Estimates for ideal, clean interfaces

| Compound | Method | Remark | W<sub>sep</sub> [J/m²] |
|---|---|---|---|
| bct In(001)/orthorhombic SiSe<sub>2</sub>(010) interface | ML-r²SCAN+rVV10 | this method failed a lab check: work of separation | 0.2 |
| B32 LiGa(111)/trigonal BaMg<sub>2</sub>P<sub>2</sub>(0001) interface | ML-r²SCAN+rVV10 | this method failed a lab check: work of separation | 1.3 |
| Zr(0001)/baddeleyite-type HfO<sub>2</sub>(001) stack | ML-r²SCAN+rVV10 | this method failed a lab check: a work of adhesion's change between two substrates | 2.6 |
| P-3m1 Ni2In3(10-10) on Pm-3m Cu3Au(110) | ML-r²SCAN+rVV10 | - | 2.9 |
| fcc Cu(110)/β-Ta<sub>2</sub>N(0001) interface | ML-r²SCAN+rVV10 | - | 4.4 |
| Fd-3m HfW2(111) on Fm-3m RbCl(100) | ML-r²SCAN+rVV10 | this method failed a lab check: work of separation | 0.7 |
| cubic Mo<sub>3</sub>Ga(110)/FeSi-type PdGa(110) interface | ML-r²SCAN+rVV10 | - | 4.6 |
| cubic ZrRu(100)/rutile-type RuO<sub>2</sub>(100) interface | ML-r²SCAN+rVV10 | - | 5.4 |
| Cc Cu2GeSe3(010) on Cmc21 BaMgF4(010) | ML-r²SCAN+rVV10 | - | 0.5 |
| tetragonal Ba<sub>3</sub>SiO<sub>5</sub>(001)/orthorhombic LiC(011) interface | ML-r²SCAN+rVV10 | - | 0.6 |
| γ-Ni(111)/zircon-type TaBO<sub>4</sub>(100) interface | ML-r²SCAN+rVV10 | this method failed a lab check: work of separation | 1.3 |
| Pm-3m CoGa(110) on F-43m VFeSb(110) | ML-r²SCAN+rVV10 | this method failed a lab check: work of separation | 3.8 |